# Neural-network predictions for known or invented materials (not first-principles results)

Q: What does ML-r2SCAN+rVV10 with HSE06 band edges give for P63/mmc Ti2AlC(0001) on P-4m2 Ga2AsP(100) [zincblende (110)] (remark: this method failed a lab check)?
A: The ΦBn is 0.8 eV.

Task: estimate the ML-r2SCAN+rVV10 with HSE06 band edges result for P63/mmc Zr3Al3C5(0001) on Cmcm SnSe(111) (remark: this method failed a lab check).
Answer: ΦBn 0.0 eV

Q: What does ML-r2SCAN+rVV10 with HSE06 band edges give for Co₂AlSi₂(011̄1) [P3̄m1] on Na₂Se(111) [Fm3̄m] (remark: this method failed a lab check)?
A: The ΦBn is 1.2 eV.

Q: What does ML-r2SCAN+rVV10 with HSE06 band edges give for YSi₂(001) [I4₁/amd] on SrZrO₃(010) [Pnma] (remark: this method failed a lab check)?
A: The ΦBn is 1.6 eV.

Q: What does ML-r2SCAN+rVV10 with HSE06 band edges give for Ti₃AlC₂(0001) [P6₃/mmc] on SiGe(110) [F4̄3m] (remark: this method failed a lab check)?
A: The ΦBn is 0.7 eV.

Q: What does ML-r2SCAN+rVV10 with HSE06 band edges give for RuAl(110) [Pm3̄m] on AgCl(110) [Fm3̄m] (remark: this method failed a lab check)?
A: The ΦBn is 0.6 eV.

Task: estimate the ML-r2SCAN+rVV10 with HSE06 band edges result for Nb₆C₅(110) [C2/m] on Li₃P(101̄1) [P6₃/mmc] (remark: this method failed a lab check).
Answer: ΦBn -0.1 eV

Q: What does ML-r2SCAN+rVV10 with HSE06 band edges give for NdPt₂(100) [Fd3̄m] on AlInN₂(010) [Pmc2₁] [wurtzite (10-10)] (remark: this method failed a lab check; 4f levels left out)?
A: The ΦBn is 0.9 eV.

Task: estimate the ML-r2SCAN+rVV10 with HSE06 band edges result for PdCu₃(111) [Pm3̄m] on Y₃TaO₇(010) [C222₁], coincidence cell 3 (remark: this method failed a lab check).
Answer: ΦBn 2.4 eV

Q: What does ML-r2SCAN+rVV10 with HSE06 band edges give for Pt(110) [Fm3̄m] on BaS(100) [Fm3̄m] (remark: this method failed a lab check)?
A: The ΦBn is 0.9 eV.

Task: estimate the ML-r2SCAN+rVV10 with HSE06 band edges result for Fm-3m Pd(111) on Cmc21 Cs2S3(010) (remark: this method failed a lab check).
Answer: ΦBn 1.1 eV

Task: estimate the ML-r2SCAN+rVV10 with HSE06 band edges result for TaN(101̄1) [P6̄2m] on BaWO₄(001) [I4₁/a] (remark: this method failed a lab check).
Answer: ΦBn 1.4 eV

Q: What does ML-r2SCAN+rVV10 with HSE06 band edges give for AlB₂(101̄1) [P6/mmm] on Zn₂V₂O₇(110) [C2/m] (remark: this method failed a lab check)?
A: The ΦBn is 0.3 eV.

Q: What does ML-r2SCAN+rVV10 with HSE06 band edges give for I41/amd Zr9S2(101) on P42/mnm GeO2(100) (remark: this method failed a lab check)?
A: The ΦBn is -0.2 eV.

Q: What does ML-r2SCAN+rVV10 with HSE06 band edges give for ZrMo₂(100) [Fd3̄m] on Sb₂Te₃(0001) [R3̄m] (remark: this method failed a lab check)?
A: The ΦBn is 0.0 eV.

Task: estimate the ML-r2SCAN+rVV10 with HSE06 band edges result for TaN(100) [Fm3̄m] on MgF₂(110) [P4₂/mnm] (remark: this method failed a lab check).
Answer: ΦBn 1.9 eV

Q: What does ML-r2SCAN+rVV10 with HSE06 band edges give for MgAg(110) [Pm3̄m] on Cr₂O₃(011̄2) [R3̄c], coincidence cell 2 (remark: this method failed a lab check)?
A: The ΦBn is 1.6 eV.

Q: What does ML-r2SCAN+rVV10 with HSE06 band edges give for TaSi₂(0001) [P6₄22] on RbAlF₄(100) [P4/mbm], coincidence cell 4 (remark: this method failed a lab check)?
A: The ΦBn is 2.6 eV.

Task: estimate the ML-r2SCAN+rVV10 with HSE06 band edges result for Lu(101̄0) [P6₃/mmc] on Ba₃P₄(110) [Fdd2] (remark: this method failed a lab check).
Answer: ΦBn 0.1 eV

Task: estimate the ML-r2SCAN+rVV10 with HSE06 band edges result for TbMg(100) [Pm3̄m] on GeO₂(110) [P4₂/mnm] (remark: this method failed a lab check; 4f levels left out).
Answer: ΦBn -0.1 eV

Task: estimate the ML-r2SCAN+rVV10 with HSE06 band edges result for Hf₂S(0001) [P6₃/mmc] on AgCu₂PS₄(010) [Pmn2₁] (remark: this method failed a lab check).
Answer: ΦBn 1.8 eV

Q: What does ML-r2SCAN+rVV10 with HSE06 band edges give for Ta(110) [Im3̄m] on SrGeO₃(111̄) [C2/c], coincidence cell 2 (remark: this method failed a lab check)?
A: The ΦBn is 0.6 eV.

Task: estimate the ML-r2SCAN+rVV10 with HSE06 band edges result for Lu(0001) [P6₃/mmc] on AlN(0001)B [P6₃mc], coincidence cell 2 (remark: this method failed a lab check).
Answer: ΦBn 1.7 eV

Q: What does ML-r2SCAN+rVV10 with HSE06 band edges give for Pd(100) [Fm3̄m] on BaTiO₃(210) [P4mm] (remark: this method failed a lab check)?
A: The ΦBn is 0.8 eV.